Properties predicted by machine learning (not first-principles results):

Calculations on Y2NaCrF6 (R-3m) with ML-DFT (r2SCAN) yield an electron density-of-states effective mass of 2.39 mₑ. With ML-DFT (r2SCAN), we obtain for Sr<sub>6</sub>La<sub>2</sub>Bi<sub>4</sub>O<sub>3</sub> (Fmm2, no. 42) a largest phonon band gap of 41 cm^-1. With ML-DFT (r2SCAN), we obtain for Ca2SnAl (P4/mmm) a R at λ = 450 nm of 49.9 %. Calculations on Ca<sub>5</sub>MgS<sub>6</sub> (C2/m, no. 12) with ML-r2SCAN with spin–orbit coupling yield a magnitude of the valence-band spin splitting of 0.00 meV. Calculations on Sr<sub>2</sub>NaN (Cmcm, no. 63) with ML-r2SCAN+rVV10 yield a max. plasma freq. of 3.34 eV. Calculations on Ca<sub>3</sub>ZnGe<sub>3</sub> (C2/m, no. 12) with ML-DFT (r2SCAN) yield a smallest eigenvalue of the unscreened plasma frequency tensor of 1.18 eV. With ML-DFT (r2SCAN), we obtain for Sr2Pt3InZn4 (P-4m2) an imaginary part of the interband dielectric function at 1.5 eV of 22.8. With ML-DFT (r2SCAN), we obtain for ordered Zn<sub>0.875</sub>Hg<sub>0.125</sub>Si<sub>0.125</sub>Ge<sub>0.875</sub>As<sub>2</sub> (Cm, no. 8) a vib. free energy (1000 K) of -396 meV per atom.